A machine-learned model estimated all of the following values to approximate the stated functional; they are not calculations or measurements. Some random noise has been added.

Within ML-DFT-HSE06, the binding energy E_b (isolated defects minus complex) for neutral defects for a Cd substitutional next to a vanadium substitutional in silicon (Si) comes to about 1.33 eV.
For the niobium–chlorine complex (Nb$_{i}$–Cl$_{Ge}$) in α-Ge, we find the ML-DFT-HSE06 binding energy (neutral defects, energy released on pairing) to be 2.3 eV.
Note that the ML-DFT-HSE06 capture energy (drop in energy on adding one neutral interstitial to the neutral cluster) for the titanium interstitial trapped by a dopant-vacancy complex of composition Te4V in diamond cubic Si (Fd-3m) is 0.1 eV.
The interstitial detachment energy (cost of moving the added interstitial far from the cluster, all species neutral) obtained with ML-DFT-HSE06 for the complex formed when the boron interstitial joins a vacancy whose nearest neighbours include three Al in diamond-cubic germanium (Fd-3m, No. 227) is 4.8 eV.
In ML-DFT-HSE06, the capture energy (drop in energy on adding one neutral interstitial to the neutral cluster) associated with a single copper interstitial attached to a complex of one vacancy and two N on adjoining lattice sites in Si is 2.9 eV.
